Estimates only: a machine-learned model predicted what each named method would give, and no value below is a calculation or measurement. Some random noise has been added.

For the YIr2/Ge(110) interface with a single Mn interstitial (remark: an idealized interface), the interface segregation energy expected from surrogate DFT-r2SCAN is -2.1 eV.
The surrogate DFT-r2SCAN result for the solute segregation energy (energy with the dopant at its preferred interface site less that with it in the semiconductor) of a single C interstitial at the interface that Si(001) forms with Ca (remark: an idealized interface) is -2.9 eV.
The surrogate DFT-r2SCAN value of the solute segregation energy (energy with the dopant at its preferred interface site less that with it in the semiconductor) for a single Cu interstitial at the junction of amorphous Y2Zr2O7 and Si3Ge(001) (remark: an idealized interface; a learned potential made the glass) is -0.5 eV.
The surrogate DFT-r2SCAN number for the interface segregation energy (referenced to the dopant inside the semiconductor, negative if the best interface site attracts it) of B occupying one Si site located at the Si(001)/YSb boundary (remark: an idealized interface) is about 0.0 eV.
In the surrogate DFT-r2SCAN description of a substitutional Te atom at the interface of Si(111) with an overlayer of TaCr2 (remark: an idealized interface), the best-site segregation energy is -1.89 eV.
The entry for a single Sb atom replacing Si located at the Si(001)/TiAl3 boundary (remark: an idealized interface) records the surrogate DFT-r2SCAN dopant segregation energy (best interface site relative to the semiconductor interior, negative if the interface is preferred) as -0.5 eV.
In this work, the segregation energy for the N_i defect placed at the amorphous SiO2-on-Si(001) interface (remark: an idealized interface; a learned potential made the glass) at the surrogate DFT-r2SCAN level is -1.53 eV.
